Learned estimates of DFT results for possibly hypothetical materials

compound & space group & functional & G [GPa] \\
\hline
MnZr6Cl15 & I-42d & ML-DFT (r2SCAN) & 15.1 \\
Y2Sc2S & P4/mbm & ML-r2SCAN+rVV10 & 36.2 \\
Y3ZrPt4YbBi3 & P-43m & ML-DFT (r2SCAN) & 42.9 \\
Ba2Pt2AsP & P-6m2 & ML-r2SCAN+rVV10 & 36.4 \\
Li6ThZr2N6 & P-31m & ML-DFT (r2SCAN) & 101 \\
AgCu3O2 & F-43m & ML-r2SCAN+U & 6.2 \\
Sm2V3Ag2PoS10 & P-1 & ML-r2SCAN+rVV10 & 22.7 \\
KNaZrBiO4 & C2/m & ML-r2SCAN+U+rVV10 & 37.8 \\
CsIn3S5 & P2/m & ML-r2SCAN+rVV10 & 18.9 \\
HfRbF6 & Fm-3m & ML-r2SCAN+U & 6.6 \\
AuCdIn & F-43m & ML-DFT (PBEsol) & 18.6 \\
Ca2LaSbO6 & Pc & ML-DFT (r2SCAN) & 64 \\